Calculated results with some random noise added

Within approximate HSE06, the S_As substitutional defect adjacent to interstitial H in zinc-blende GaAs is found to have a binding energy in the neutral charge state of 1.54 eV.